Machine-learning estimates, not calculations

We ran ML-estimated r²SCAN+rVV10 on Im-3m K(100) on P63mc ZnS(10-10) [4H polytype] (remark: this method failed a lab check: work of separation) and found that its work of separation is 0.6 J/m2.

When the Bi2Ir2O7(111)/BaSiF6(11-20) interface is calculated with ML-estimated r²SCAN+rVV10 (remark: this method failed a lab check: work of separation), the work of separation is 0.6 J/m2.

We ran ML-estimated r²SCAN+rVV10 on the PtSi(101)/Nb2AlC(0001) interface and found that its work of separation is 4.4 J/m2.

We ran ML-estimated r²SCAN+rVV10 on the Zr2InN(0001)/RuTe2(111) interface (remark: this method failed a lab check: work of separation) and found that its work of separation is 3.4 J/m2.

When Pm-3m TiIr3(100) on Fd-3m Ti2C(100) is calculated with ML-estimated r²SCAN+rVV10, the work of separation is 5 J/m2.

When the TbPO4(100)/RbSmO2(0001) interface is calculated with ML-estimated r²SCAN+rVV10, the work of separation is 0.5 J/m2.

When Fm-3m Cu(100) on P4/mmm FePt(100) is calculated with ML-estimated r²SCAN+rVV10, the work of separation is 3.2 J/m2.

When Pm-3m ErMg(110) on Fm-3m Pt(100) is calculated with ML-estimated r²SCAN+rVV10, the work of separation is 5.2 J/m2.